formula & symmetry & functional & estimated energy gap [eV] \\
\hline
orthorhombic La$_{6}$AsP$_{4}$ & Cmcm & ML-HSE & 0.0 \\
C10H24N2O4 & C2/m & ML-HSE & 6.7 \\
tetragonal Sr$_{6}$MgZn$_{2}$GeS$_{11}$ & I4/mmm & ML-HSE & 1.5 \\
rhombohedral ordered Ba$_{3}$BeTe$_{3.875}$Se$_{0.125}$ & R3m & ML-HSEsol & 2.2 \\